Approximate values from a learned model for possibly hypothetical materials (not calculations)

With ML-r²SCAN, we obtain for a-La₁₉.₉Ta₁₄.₄O₆₅.₈ (remark: a learned potential made the glass) a static k value of 21.8.
Calculations on P4/nmm ThOSe(001) on F-43m LiAlGe(110), fit 2 with ML-r2SCAN+rVV10 with HSE06 band edges yield a valence-band edge of the film above that of the substrate of -1.58 eV.
With ML-r²SCAN, we obtain for a (201)-oriented TaAl surface (Cmmm, no. 65) a work function Φ of 4.41 eV.
With ML-r2SCAN+rVV10, we obtain for Sc₃Hf₂Sb₃ (Pnma, no. 62) a formation enthalpy of -0.83 eV atom⁻¹.
Calculations on Si₀.₅₃₁₂₅Ge₀.₄₆₈₇₅/GaAs, strained to InP (001) with ML-HSE06 + spin-orbit coupling (remark: this method failed a lab check) yield a valence-band edge of the first layer above that of the second layer of 0.18 eV.
Calculations on BaNi₂SbAs (P2₁/m, no. 11) with ML-r²SCAN yield an estimated E_gap of 0.00 eV.
With ML-r²SCAN, we obtain for Ti₂RuSi (I4/mmm, no. 139) an elastic shear modulus of 65 GPa.
Calculations on V_As in Be₂AsP (P2₁2₁2₁, no. 19) (in the growth that favours it most) with ML-r2SCAN with HSE06 band edges (remark: further charges may be stable) yield a formation energy (E_F = E_g/2) of 2.38 eV.
Calculations on the (112) surface of Mg2BiMnO6 (P21/c) with ML-r²SCAN yield a surface energy σ of 0.83 J/m².
Calculations on Nb₅Ir₃ (P4/mmm, no. 123) with ML-r²SCAN yield a bulk modulus K of 246 GPa.
With ML-r²SCAN, we obtain for TaVGe₂ (Pnnm, no. 58) a bulk modulus K of 157 GPa.
Calculations on Y₂HoRh₃O₉ (Cmme, no. 67) with ML-r2SCAN+U yield an effective hole mass of 2.48 m₀.